amorphous Zr₀.₇₈Al₀.₂₂O₁.₈₉ by ML-r2SCAN+rVV10 (remark: a learned potential made the glass) -> formation energy per atom (E_form) -3.6 eV per atom
Nd₃O₁₆RuSb₃Ti (space group P1) by ML-DFT-r2SCAN -> shear modulus 77 GPa
Ag₂BaCaP₂ (space group P4̄3m) by ML-DFT-HSE06 -> optical permittivity ε_opt 11
Pt(111) on top of Li₃PO₄(010) (lithiophosphate structure) by ML-r2SCAN+rVV10 with HSE06 band edges -> electron injection barrier 5.1 eV
amorphous Fe59Al41 oxynitride with 23% N by ML-r2SCAN+rVV10 (remark: a learned potential made the glass) -> ρ 4.3 g cm⁻³
Ta(110) on top of Cu₂O(111) (cuprite structure) by ML-r2SCAN+rVV10 with HSE06 band edges -> electron injection barrier 0.9 eV
GaN(0001)A (P6₃mc) covered by TiTe₂(0001) (P3̄m1), fit 2 by ML-r2SCAN+rVV10 with HSE06 band edges (remark: this method failed a lab check) -> electron injection barrier 0.3 eV
RuBiF6 (space group P63/mmc) by ML-DFT-r2SCAN -> mh 15 m₀